README: all listed values are machine-learned estimates of what the stated method would give and should not be cited as calculations or measurements. Some random noise has been added.

This section concerns ZrN(110) coated with Mo(110), with 7.9 chlorine atoms per square nanometre at the boundary (remark: this method has passed no lab check, and failed one on pairs that react), whose relaxed work of separation in ML-estimated r2SCAN+rVV10 is 0.89 J m-2.
With ML-estimated DFT (r2SCAN), the segregation energy (negative when the best interface site is more stable than a site inside the semiconductor) for the VGe2/SiGe(001) interface with an extra tantalum atom between lattice sites (remark: an idealized interface) is -2.56 eV.
When a Be_Ti-Na_Ti pair in rutile titanium dioxide is treated with ML-estimated hybrid DFT (HSE06), the pairing energy for neutral defects (> 0 is attractive) is about -1.22 eV.
For a defect pair of a vacant Sn site and Ti incorporated on the Sn sublattice (Va_{Sn}–Ti_{Sn}) in rutile tin(IV) oxide, ML-estimated hybrid DFT (HSE06) gives the binding energy Eb (positive if bound) for neutral defects as about 0.3 eV.
Estimated binding energy (positive if they attract) (between neutral defects) for the Li–Ni complex (Li_i–Ni_i) in α-Ge (ML-estimated hybrid DFT (HSE06)): 1.0 eV.
[ML-estimated DFT (r2SCAN)] The interfacial dopant segregation energy for an interstitial titanium atom at the buried interface of V3Ge (relaxed from COD 1538974)-covered Si(110) (remark: an idealized interface) is -2.2 eV.
